Estimates, from a fitted model

# ML-estimated Young's modulus [GPa]; ML-estimated bulk modulus [gigapascals]; ML-estimated volume per atom [Å³]; ML-estimated rigidity [GPa]
dimanganese nitride: 220 144 10.34 88
Ni5TiC6: 240 212 9.15 91
Ti0.72Ta0.28C: 506 270 10.57 213
Co0.09Fe0.91Pt: 220 215 13.73 85
ErCuRu2Br0.85I0.15O6: 100 94 13.93 37.5
ZrCu2: 120 123 15.29 43.6
Cmcm KB3H12In2: 20 13.4 12.38 8.1
Ba0.42Ni4SbPd11: 140 162 14.73 51
Al0.144Ti0.816Cr1.92Mo0.12: 210 183 13.69 80
Ni3.04Co0.088Al0.792Ta0.08: 230 191 11.38 86
MnMoS: 190 136 14.85 76
SrH2O2: 48 31.8 11.96 19.6
C(FeB)2: 320 237 8.00 128
MgGa2C2: 190 124 12.12 80
Ta0.96Mn2.04: 260 185 13.30 112
IrC: 330 311 10.64 137